Surrogate-model predictions

1. alpha-Al<sub>2</sub>O<sub>3</sub>, O self-interstitial adjacent to an Al self-interstitial: estimated hybrid DFT (HSE06) binding energy (positive if they attract) (Al_i(+1) + O_i(-2) → Al_i–O_i(-1)) 1.94 eV
2. HfO2 (Pca21), W on Hf's site next to Zr on Hf's site: ML-hybrid DFT (HSE06) binding energy (positive if they attract) (W_Hf(+1) + Zr_Hf(0) → W_Hf–Zr_Hf(+1)) 0.03 eV
3. hexagonal BN, vacancy on the B sublattice adjacent to Cd incorporated on the B sublattice: estimated hybrid DFT (HSE06) (remark: shallow levels aren't counted) transition level above valence band (-1/-2) 3.75 eV
4. 2H-AlN, vacancy on the N sublattice adjacent to Fe incorporated on the Al sublattice: estimated hybrid DFT (HSE06) binding energy (positive if they attract) (between neutral defects) 2.61 eV
5. cubic GaP, Sn incorporated on the Ga sublattice adjacent to K incorporated on the Ga sublattice: ML-hybrid DFT (HSE06) binding energy (positive if they attract) (K_Ga(-1) + Sn_Ga(+1) → K_Ga–Sn_Ga(0)) 0.44 eV
6. baddeleyite (ZrO<sub>2</sub>), Sb incorporated on the Zr sublattice adjacent to Ga incorporated on the Zr sublattice: ML-estimated hybrid DFT (HSE06) (remark: shallow levels aren't counted) transition level above valence band (0/-2) 3.72 eV
7. zinc-blende GaAs (F-43m), Al on Ga's site next to Ti on Ga's site: ML-predicted hybrid DFT (HSE06) (remark: shallow levels aren't counted) transition level above valence band (+1/0) 0.66 eV
8. rhombohedral perovskite AlLaO<sub>3</sub>, K incorporated on the Al sublattice adjacent to C incorporated on the Al sublattice: estimated hybrid DFT (HSE06) (remark: shallow levels aren't counted) transition level below conduction band (+2/+1) 4.81 eV